Approximate values: calculated results with some random noise added.

The predicted binding energy (positive if they attract) (Fermi level at mid-gap) for N on a lattice site complexed with B on a lattice site in elemental silicon, using approximate HSE06, is about 0.06 eV.
The approximate HSE06 result for the binding energy (positive if they attract) (Fermi level at mid-gap) of Ge on Ga's site next to O on N's site in wurtzite GaN (P63mc) is -0.73 eV.
Next is F on O's site next to a vacancy of O in bixbyite In2O3 (Ia-3), where approximate HSE06 puts the binding energy (positive if they attract) (F_O(+1) + v_O(+1) + e⁻ → F_O–v_O(+1)) at about -0.19 eV.
With exchange and correlation described by approximate HSE06, the binding energy (positive if they attract) (F_O(-1) + Sn_Si(0) → F_O–Sn_Si(-1)) for a substitutional Sn impurity at the Si site complexed with a substitutional F impurity at the O site in quartz (silicon(IV) oxide) (P3221, No. 154) (remark: the host may rearrange around F_O–Sn_Si(-1)) is about 2.6 eV.
If you need the binding energy (positive if they attract) (B_Si(-1) + B_Si(-1) + 2 h⁺ → B_Si–B_Si(0)) for B on a lattice site complexed with B on a lattice site in elemental silicon, approximate HSE06 gives -0.6 eV.
Turning to Sn on Ga's site next to a vacancy of O in beta-Ga2O3 (C2/m), the approximate HSE06 binding energy (positive if they attract) (Sn_Ga(+1) + v_O(0) → Sn_Ga–v_O(+1)) amounts to 0.6 eV.
Approximate r²SCAN binding energy (positive if they attract) (Zn_Ga(-1) + Li_i(+1) → Zn_Ga–Li_i(0)) for interstitial Li complexed with a substitutional Zn impurity at the Ga site in gallium monoarsenide: 0.55 eV.
The approximate HSE06 prediction for the binding energy (positive if they attract) (Ag_Zn(0) + Sn_Zn(+2) → Ag_Zn–Sn_Zn(+2)) of a substitutional Sn impurity at the Zn site complexed with a substitutional Ag impurity at the Zn site in zinc monoxide is about 0.28 eV.
As for a substitutional Zr impurity at the Al site complexed with a substitutional Ca impurity at the Al site in aluminium nitride, the binding energy (positive if they attract) (Ca_Al(-1) + Zr_Al(+1) → Ca_Al–Zr_Al(0)) with approximate PBE0 comes out at about 0.63 eV.
